Estimates for ideal, clean interfaces

YGe(010)/LaSe(100) interface by surrogate r2SCAN+rVV10 → separation work 1.2 J m⁻²
Th(111)/PdTe(0001) interface by surrogate r2SCAN+rVV10 → separation work 3.4 J m⁻²
NbIr(101)/AlF3(10-11) interface by surrogate r2SCAN+rVV10 (remark: this method failed a lab check: work of separation) → separation work 1 J m⁻²
P-6m2 MoP(10-10) on P4132 Ta3Al2C(100) by surrogate r2SCAN+rVV10 → separation work 3.5 J m⁻²
PdAs2(110)/bcc W(110) interface by surrogate r2SCAN+rVV10 → separation work 3.4 J m⁻²
CuAl(001)/Fe(110) interface by surrogate r2SCAN+rVV10 → separation work 3.6 J m⁻²
Fm-3m ZrC(100) on Pna21 ZnSiN2(010) by surrogate r2SCAN+rVV10 (remark: this method failed a lab check: work of separation) → separation work 1.6 J m⁻²
ZrTe2(0001)/GaAs(111)B interface by surrogate r2SCAN+rVV10 (remark: this method failed a lab check: work of separation) → separation work 0.4 J m⁻²
Au(110)/Si(100) interface by surrogate r2SCAN+rVV10 (remark: this method failed a lab check: work of separation) → separation work 2.4 J m⁻²
Ag2SeO4(001)/monoclinic HfZrO4(10-2) [ferroelectric hafnia (210)] interface by surrogate r2SCAN+rVV10 → separation work 1.1 J m⁻²
TiW(100) [bcc (100)]/Li3Sb(110) interface by surrogate r2SCAN+rVV10 (remark: this method failed a lab check: work of separation) → separation work 1.7 J m⁻²
CoSn2(101)/YIr2(110) interface by surrogate r2SCAN+rVV10 → separation work 3.2 J m⁻²
P-3m1 Tm2O2S(0001) on R-3c Cr2O3(0001) by surrogate r2SCAN+rVV10 → separation work 1.2 J m⁻²
ScSb(100)/Sr4As2O(001) interface by surrogate r2SCAN+rVV10 (remark: this method failed a lab check: work of separation) → separation work 0.6 J m⁻²
Au(111)/Hf3Ge2(110) interface by surrogate r2SCAN+rVV10 → separation work 3.6 J m⁻²
Pm-3m HfIr3(100) on P42/mnm SnO2(100) by surrogate r2SCAN+rVV10 (remark: this method failed a lab check: work of separation) → separation work 3.2 J m⁻²